Estimates for ideal, clean interfaces

ML-predicted r2SCAN+rVV10 run on P6₃/mmc Ho (101̄0)/P6₃/mmc Zr (101̄1) interface finished: work of separation = 2.85 J/m²
ML-predicted r2SCAN+rVV10 run on P4/nmm ThOS (001)/I4₁/amd TiO₂ (112) interface finished: work of separation = 1.25 J/m²
ML-predicted r2SCAN+rVV10 run on Pm3̄m TmTl (100)/Fm3̄m Ag (100) interface finished: work of separation = 2.33 J/m²
ML-predicted r2SCAN+rVV10 run on Fm3̄m NaI (100)/P4̄2₁m BaSe₃ (001) interface finished: work of separation = 0.2 J/m²